We used a machine-learned model to estimate what the named method would give for every value below; these are not calculations or measurements. Some random noise has been added.

For a system consisting of the Re_Si substitutional defect and the Ti_i defect in adjacent positions in the Si (Fd-3m) lattice, the ML-estimated HSE06 binding energy (cost of moving the two defects far apart, all species neutral) is about 2.4 eV.
For an interface holding Cl at a coverage of 1/3 ML between Rh(001) and SnO2(110) (rutile structure) (remark: not checked against measurements), we find the ML-estimated r2SCAN work of separation after relaxation to be about 0.3 J/m2.
Turning to monolayer MoSe2 with substitutional Ru on the Mo site sitting right next to Sb on the Se sublattice, the ML-estimated HSE06 defect binding energy (pair and separate parts all uncharged, positive means bound) amounts to about 1.4 eV.
With exchange and correlation described by ML-estimated HSE06, the defect binding energy (pair and separate parts all uncharged, positive means bound) for a single B interstitial paired with substitutional C on the O site at nearest-neighbour distance in SrTiO3 (I4/mcm) is 4.11 eV.
Based on ML-estimated HSE06, the pair binding energy (neutral charge states, negative if unbound) for the nearest-neighbour pair of the Mo_i defect and a single Fe interstitial in CeO2 (Fm-3m) is estimated at about 0.9 eV.
Based on ML-estimated HSE06, the neutral-pair binding energy for a pair of adjacent defects in SiGe (F-43m) comprising the Sc_i defect and the Cu-on-Si substitution is estimated at 2.5 eV.
